Surrogate-model predictions

ML-DFT-HSE06 gives Be on Sc's site next to a vacancy of O in cubic Sc2O3 (space group Ia-3) a binding energy (positive if they attract) (between neutral defects) of 4.01 eV. ML-predicted DFT-HSE06 predicts that Hf-site Mo neighboring Hf-site Sn in o-HfO2 (space group Pca2_1) has a binding energy (positive if they attract) (Mo_Hf(+2) + Sn_Hf(0) → Mo_Hf–Sn_Hf(+2)) of 0.2 eV. surrogate DFT-HSE06 gives Zn-site Sn neighboring a N interstitial defect in ZnO a binding energy (positive if they attract) (Fermi level at mid-gap) of 0.98 eV. surrogate DFT-HSE06 gives C-site Al neighboring Si-site Lu in 4H-SiC a binding energy (positive if they attract) (Al_C(+2) + Lu_Si(0) → Al_C–Lu_Si(+2)) of 1.78 eV. ML-DFT-HSE06 predicts that Hf-site Li neighboring Hf-site Si in HfZrO4 (space group Pc) (ordered arrangement of the alloy atoms) has a binding energy (positive if they attract) (Li_Hf(-1) + Si_Hf(0) → Li_Hf–Si_Hf(-1)) of 1.28 eV. ML-DFT-HSE06 gives C on O's site next to Mo on Ga's site in β-Ga2O3 (space group C2/m) a binding energy (positive if they attract) (C_O(-1) + Mo_Ga(0) → C_O–Mo_Ga(-1)) of 1.1 eV. surrogate DFT-HSE06 predicts that Sr-site Li neighboring O-site S in antiferrodistortive SrTiO3 has a binding energy (positive if they attract) (Fermi level at the host's own trapped hole's level) of 1.55 eV. surrogate DFT-HSE06 predicts that an oxygen divacancy in monoclinic ZrO2 has a binding energy (positive if they attract) (v_O(0) + v_O(0) → v_O–v_O(0)) of 0.12 eV. ML-estimated DFT-HSE06 predicts that Be-site Ga neighboring Be-site Sr in bromellite (BeO) has a binding energy (positive if they attract) (Fermi level at the valence band's top) of -0.61 eV. estimated DFT-HSE06 gives Li on In's site next to Sc on In's site in zinc-blende InP (space group F-43m) a binding energy (positive if they attract) (Fermi level at mid-gap) of -0.02 eV. estimated DFT-HSE06 predicts that Al-site Na neighboring Al-site Ta in AlN has a binding energy (positive if they attract) (Na_Al(-2) + Ta_Al(+2) → Na_Al–Ta_Al(0)) of 2.25 eV. ML-DFT-HSE06 predicts that Ga-site Mo neighboring a F interstitial defect in GaN has a binding energy (positive if they attract) (Fermi level at mid-gap) of 1.3 eV.